Machine-learning estimates, not calculations

* F-43m BAs(100) on F-43m YPtSb(100): ML-estimated r2SCAN+rVV10 W_sep 1.75 J/m^2
* trigonal TiSe2(0001) grown on FeSi-type PdGa(111): ML-estimated r2SCAN+rVV10 W_sep 1.16 J/m^2
* monoclinic Ta2Se3(10-1) grown on α-Tl(10-11): ML-estimated r2SCAN+rVV10 W_sep 0.61 J/m^2
* cubic Fe(110) grown on hexagonal Hf5Al3N(10-11): ML-estimated r2SCAN+rVV10 W_sep 3.69 J/m^2
* Cmcm V2B3(010) on P-6m2 WC(11-20): ML-estimated r2SCAN+rVV10 W_sep 5.61 J/m^2
* body-centered cubic Nb(110) grown on orthorhombic Rb2PtS2(001): ML-estimated r2SCAN+rVV10 (remark: this method failed a lab check: work of separation) W_sep 0.36 J/m^2
* cubic Mg2Ge(110) grown on monoclinic PbTi3O7(100): ML-estimated r2SCAN+rVV10 W_sep 1 J/m^2
* L12 Ni3Si(110) grown on rhombohedral Tl2O(0001): ML-estimated r2SCAN+rVV10 (remark: this method failed a lab check: work of separation) W_sep 1.69 J/m^2
* Na(110) coating on tugarinovite-type MoO2(100): ML-estimated r2SCAN+rVV10 (remark: this method has passed no lab check, and failed one on pairs that react) W_sep 1.35 J/m^2
* face-centered cubic Al(100) grown on cubic ScS(100): ML-estimated r2SCAN+rVV10 W_sep 1.11 J/m^2
* MgCu2-type YNi2(100) grown on cubic YSe(100): ML-estimated r2SCAN+rVV10 W_sep 1.66 J/m^2
* hexagonal Ru(0001) grown on cubic ThN(100): ML-estimated r2SCAN+rVV10 W_sep 2.93 J/m^2